Machine-learning estimates, not calculations

[ML-predicted HSE06 hybrid DFT] 4H-silicon carbide, Sc-on-Si substitution paired with a Na-on-C substitution: binding energy (positive if they attract) (Na_C(+2) + Sc_Si(-1) → Na_C–Sc_Si(+1)) = 1.9 eV
[surrogate HSE06 hybrid DFT] zinc-blende ZnS (space group F-43m, cubic), interstitial Co paired with a Fe-on-Zn substitution: binding energy (positive if they attract) (Fe_Zn(0) + Co_i(-1) → Fe_Zn–Co_i(-1)) = 0.71 eV